Na4PbWO6 (sodium lead tungsten oxide) [Cmc2_1] | ML-r2SCAN | distance to the next conduction band: 0.07 eV
Tl2ScGaBr6 (thallium scandium gallium bromide) [R-3] | ML-r2SCAN+rVV10 | distance to the next conduction band: 0.14 eV
C7 O15 Sr1 [P-1] | ML-r2SCAN | distance to the next conduction band: 0.07 eV
Ge32H40F4N2Pd [P-1] | ML-r2SCAN+rVV10 | distance to the next conduction band: 0.25 eV
Sn2(SN4)3 [R-3] | ML-r2SCAN | distance to the next conduction band: 0.28 eV
Sr2MgWO6 (strontium magnesium tungsten oxide) [C2/m] | ML-r2SCAN | distance to the next conduction band: 0.39 eV
KAgCl4 (potassium silver chloride) [P2_1/c] | ML-r2SCAN+rVV10 | distance to the next conduction band: 0.03 eV
C4H10SeSn [P2_1/c] | ML-r2SCAN+rVV10 | distance to the next conduction band: 0.06 eV
Ca2Ta2O7 (calcium tantalum oxide) [Imma] | ML-r2SCAN | distance to the next conduction band: 0.23 eV
F12 H12 Mo17 P12 [I-4] | ML-r2SCAN+rVV10 | distance to the next conduction band: 0.10 eV
ScNbPt2Bi2 intermetallic [Pmn2_1] | ML-r2SCAN | distance to the next conduction band: 0.06 eV
C4 I2 N4 Na2 Pt1 [C2/c] | ML-r2SCAN | distance to the next conduction band: 0.19 eV
Hf1 S2 Se4 W2 [P3m1] | ML-r2SCAN+rVV10 | distance to the next conduction band: 0.43 eV
Y2Te3 (yttrium telluride) [C2/c] | ML-r2SCAN+rVV10 | distance to the next conduction band: 0.21 eV
MgGa6SnO12 (magnesium gallium tin oxide) [P6_3mc] | ML-r2SCAN | distance to the next conduction band: 1.26 eV
CH6ClN2RbO2 [Pmn2_1] | ML-r2SCAN+rVV10 | distance to the next conduction band: 0.46 eV